Crystal  Symmetry  Method  Absorption of a small sphere in water (700 to 1350 nm) [μm²/μm³]
La₄Pd₂Ag₅  No. 10  ML-r2SCAN meta-GGA  6.55
Y₈NaTe₇  No. 225  ML-r2SCAN meta-GGA  12.6
Sc₄S₃Ge  No. 25  ML-r2SCAN meta-GGA  12.7
HfSSb  No. 216  ML-r2SCAN meta-GGA  10.1
AgBi₂SnSe₅  No. 36  ML-r2SCAN+rVV10  2.85
Ba₂PdY₆Al  No. 166  ML-r2SCAN meta-GGA  6.42
Li₄Fe₃Co₂NiH₅  No. 139  ML-r2SCAN meta-GGA  6.55
MnPt₂Cu  No. 123  ML-r2SCAN meta-GGA  4.80
Ba₂Ca₆IrPt  No. 225  ML-r2SCAN meta-GGA  9.7
YbNiSi₂  No. 63  ML-r2SCAN meta-GGA  7.47
TaSn  No. 63  ML-r2SCAN meta-GGA  4.26
VCoNiO  No. 47  ML-r2SCAN meta-GGA  4.27
Y₂Rh₅InB₂  No. 127  ML-r2SCAN meta-GGA  5.42
BaCaGa₆Fe₃Co₂Cu  No. 44  ML-r2SCAN meta-GGA  4.91
VRu₂B  No. 2  ML-r2SCAN meta-GGA  2.41
ZnSc₂As₂O  No. 123  ML-r2SCAN meta-GGA  4.63